Surrogate-model predictions for materials that may not exist (not first-principles results).

crystal & symmetry & functional & result \\
\hline
ZnHgS2 & #31 & ML-r²SCAN+rVV10 & predicted least direct gap with spin-orbit coupling 0.81 eV \\
GaLi3GeS5 & #33 & ML-r2SCAN & r2SCAN gap without the coupling 3.21 eV \\
MgY2Se4 & #65 & ML-r2SCAN & mean longitudinal polar phonon 30.3 meV \\
C8H12O2 & #4 & ML-r²SCAN+rVV10 & distance to the next conduction band 0.03 eV \\